ML-r2SCAN+rVV10 shifted to the HSE06 gap gives C3H10N10O2 in P-1 a predicted absorption onset relative to the band gap of 0.06 eV. ML-r2SCAN shifted to the HSE06 gap predicts that the potassium sodium hafnium oxide KNaHfO3 in Cmcm has a predicted absorption onset relative to the band gap of 0.43 eV. ML-r2SCAN shifted to the HSE06 gap predicts that ScSO4 in Pc has a predicted absorption onset relative to the band gap of 0.08 eV. ML-r2SCAN+rVV10 shifted to the HSE06 gap gives Ba4P2BrI in P2/m a predicted absorption onset relative to the band gap of 0.06 eV. ML-r2SCAN shifted to the HSE06 gap gives LiSb5O8 in P-1 a predicted absorption onset relative to the band gap of 0.15 eV. ML-r2SCAN+rVV10 shifted to the HSE06 gap predicts that Si12H14BiCl5N2 in P21 has a predicted absorption onset relative to the band gap of 0.09 eV. ML-r2SCAN+U shifted to the HSE06 gap gives the scandium titanium cobalt oxide Sc2Ti5Co5O20 in P1 a predicted absorption onset relative to the band gap of 0.12 eV. ML-r2SCAN+rVV10 shifted to the HSE06 gap predicts that C15H13NbO in Cc has a predicted absorption onset relative to the band gap of 0.04 eV. ML-r2SCAN+U+rVV10 shifted to the HSE06 gap gives Cs3GeCl7 in P-3 a predicted absorption onset relative to the band gap of 0.25 eV. ML-r2SCAN shifted to the HSE06 gap predicts that LaCu3O6 in R3m has a predicted absorption onset relative to the band gap of 0.09 eV. ML-r2SCAN+rVV10 shifted to the HSE06 gap gives the cesium rubidium potassium hydride Cs4Rb3KH8 in R-3m a predicted absorption onset relative to the band gap of 0.06 eV. ML-r2SCAN+U shifted to the HSE06 gap predicts that MnFe3(IO4)6 in P21/c has a predicted absorption onset relative to the band gap of 0.10 eV.